{"formula": "Ti(HPO3)2", "sg": "P-3m1", "xc": "ML-r2SCAN+rVV10", "electron mass (in the ab plane) [m_e]": 1.39}